{"formula": "Hg2CdSe2S", "sg": "Cmc21", "case": "neutral sulfur monovacancy (V_S), S-rich growth conditions", "xc": "ML-r2SCAN+rVV10", "formation energy E_f [eV]": 1.74}
{"formula": "Si24.9Al6.1Y5O58.8N5.1 glass", "xc": "an ML model of a learned potential", "density ρ [g/cm³]": 2.79}
{"formula": "Ti3Zn5Ni2Sn3Pd6 (10-1) surface", "sg": "P-1", "xc": "an ML model of the study of adsorption in HSE06+D4 (starting from r2SCAN's structures)", "ΔE_ads of N (HSE06-D4) [eV]": -1.26}
{"formula": "YAuSnTe3", "sg": "Cmcm", "case": "Au and Sn on each other's sites, charge: 0", "xc": "ML-r²SCAN", "formation energy of a pair of neighbouring anti-site defects [eV]": 1.10}
{"formula": "Al-Mg-Si-O glass (cation ratio Al:Mg:Si = 66:27:7)", "xc": "an ML model of a learned potential", "density ρ [g/cm³]": 2.83}
{"formula": "bismuth oxyiodide monolayer contacted by 1T-TaSe2", "xc": "ML-r2SCAN+rVV10", "unrelaxed work of separation W_sep [J m-2]": 0.24}
{"formula": "Sc3AlFe5Ge6", "sg": "C2/m", "xc": "ML-r²SCAN", "estimated Eg [eV]": 0.00}
{"formula": "Mg4AuTi5O16", "sg": "P1", "xc": "ML-r²SCAN", "formation energy from the elements [eV atom⁻¹]": -2.83}